compound  symmetry  system  functional  remark  result
amorphous Sb<sub>37</sub>Se<sub>24</sub>Te<sub>39</sub>  -  -  ML-r²SCAN with HSE06's shift  a learned potential made the glass; this method failed a lab check  predicted Tauc gap 0.83 eV
Fm-3m NbN(100) on Fm-3m AgBr(100)  -  -  ML-r²SCAN+rVV10 with HSE06 band edges  this method failed a lab check  n-SBH 0.08 eV
Pt<sub>4</sub>PdTi<sub>5</sub>  P4/mmm  -  ML-r2SCAN meta-GGA  -  shear modulus 92 GPa
La2ZrInP2S2  R-3m  (0001) surface  ML-r2SCAN meta-GGA  -  work function 3.94 eV
strontium phosphate (Sr<sub>3</sub>(PO<sub>4</sub>)<sub>2</sub>)  Cmce  temperature: 300  ML-r2SCAN meta-GGA  -  mean κ<sub>lat</sub> at 300 K with no phonon–isotope scattering (r2SCAN phonon BTE) 1.80 W/m·K
Ir<sub>4</sub>La<sub>8</sub>Ba  C2/m  -  ML-r2SCAN meta-GGA  -  plasma energy ħω_p 1.99 eV
titanium nitride/germanium(100) Schottky contact  -  -  ML-r²SCAN with HSE06 band edges  this method failed a lab check  n-SBH 0.71 eV
amorphous Si87Mg13 oxynitride with 6% N  -  -  ML-r²SCAN+rVV10  a learned potential made the glass  density 2.39 g/cc
V<sub>3</sub>N  Cmme  (100) surface  ML-r2SCAN meta-GGA  -  work function 4.17 eV
cubic potassium chloride (100) covered by hexagonal magnesium diboride (10-11)  -  -  ML-r²SCAN+rVV10 with HSE06 band edges  this method failed a lab check  n-SBH 1.61 eV
HfIn<sub>2</sub>SrO<sub>6</sub>  R3  -  ML-r2SCAN meta-GGA  -  shear modulus 59 GPa
ZrIr<sub>2</sub>/beryllium telluride (110) Schottky contact  -  -  ML-r²SCAN with HSE06 band edges  this method failed a lab check  n-SBH 1.59 eV
lead(001) deposited on tungsten carbide-type tantalum nitride (10−10)  -  -  ML-r²SCAN+rVV10  this method failed a lab check  separation work 0.83 J m-2
silver (Ag)  -  dilute solid solution of aluminum  ML-r2SCAN meta-GGA  -  E<sub>sol</sub> relative to the pure solute element -0.16 eV
Ca4Zn13Au12  I-43m  -  ML-r2SCAN meta-GGA  -  shear modulus 24.4 GPa
crystalline ZrOs gate on amorphous alumina  -  -  ML-r2SCAN meta-GGA  a learned potential made the glass  ideal work of separation with unrelaxed surfaces 3.60 J m-2